Machine-learning estimates, not calculations

rutile SnO2, one P atom in place of a host O atom next to one H atom in an interstitial position by ML-HSE06 (remark: shallow levels aren't counted) -> transition level below conduction band (+4/+2) 1.66 eV
wurtzite GaN, complex of an In_Ga substitution and a Cr atom at an interstitial site by estimated HSE06 (remark: shallow levels aren't counted) -> transition level below conduction band (+1/0) 0.44 eV
theta-Al2O3, Be_Al-Re_Al pair by surrogate HSE06 (remark: shallow levels aren't counted) -> transition level below conduction band (0/-1) 2.05 eV
zinc-blende GaAs (space group F-43m), complex of substitutional Hf on the Ga site and Ba occupying one Ga site at nearest-neighbour separation by estimated HSE06 (remark: shallow levels aren't counted) -> E_C − ε(+2/+1) 1.35 eV